ML estimates for known or invented materials

According to ML-r2SCAN, Hf6Pb3C4 (space group P63/mmc) has a permittivity at 633 nm (ε1) of 0.6. According to ML-r2SCAN+U, MnNiAc$_2$O$_6$ (space group P4/mbm, no. 127) (evaluated at temperature T = 300 K) has an isochoric heat capacity of 2.79 MJ/(m³ K).